crystal  method  remark  V$_{th}$ shift [V]
SiO$_{2}$/HfO$_{2}$ (amorphous, oxide dipole layer with Sn/B = 75/25)  ML-DFT-r2SCAN  a learned potential made the glass; this method failed a lab check; the HfO2 is largely crystalline  -0.041
SiO$_{2}$/HfO$_{2}$ (amorphous, oxide dipole layer with Zr/Sn = 75/25)  ML-DFT-r2SCAN  a learned potential made the glass; this method failed a lab check; the HfO2 is largely crystalline  -0.140